Task: estimate the ML-DFT (r2SCAN) result for orthorhombic Sr2RhZn3 (Pmm2, no. 25).
Answer: predicted E_gap 0.00 eV

Q: What does ML-r2SCAN+rVV10 give for Fm-3m SrTe(100) on Fm-3m CoSi2(111) (remark: this method failed a lab check)?
A: The interface separation energy is 0.82 J m⁻².